Neural-network predictions (not first-principles results).

We ran ML-G0W0 with spin-orbit coupling on In2Ga3As5 in Pmn21 and found that its predicted band gap is 0.75 eV.
We ran ML-r2SCAN+rVV10 on ordered Rb0.5K0.5At in P-1, #2 and found that its hole mass is 2.43 m_e.
We ran ML-r2SCAN+rVV10 with HSE06 band edges on Si vacancy in Ba2SiSe4 in P21/m (remark: further charges may be stable) and found that its transition level above valence band (+1/0) is 0.74 eV.
We ran ML-r2SCAN with HSE06's shift on amorphous Si61Ni39 oxynitride with 25% N (remark: a learned potential made the glass; this method failed a lab check) and found that its predicted Tauc gap is 4.29 eV.
We ran ML-r2SCAN+rVV10 with HSE06 band edges on P-3m1 Cs2PtC2(11-20) on Fd-3m Si(100), fit 2 and found that its valence offset (film less substrate) is -0.21 eV.
When BiPdSbO6 in P-1 is calculated with ML-r²SCAN, the mean electron effective mass is 1.09 electron masses.
We ran ML-r2SCAN+U on a neutral vacancy on the barium sublattice in BaV7O9 in P4/mmm, #123 (Ba-rich) and found that its formation energy is 4.52 eV.
We ran ML-r2SCAN+rVV10 on the (100) surface of AlInGeSe4 in P42/m and found that its ionization potential is 5.93 eV.